At the ML-DFT (r2SCAN) level, the (010) surface of BaMgSiO4 in P21/m (from the bulk band edges) shows an IP of 6.56 eV.
According to ML-DFT (r2SCAN), the (1 1 0) surface plane of Ag1 Cd1 F6 Fe1 in #102 (from the bulk band edges) has an IP of 6.83 eV.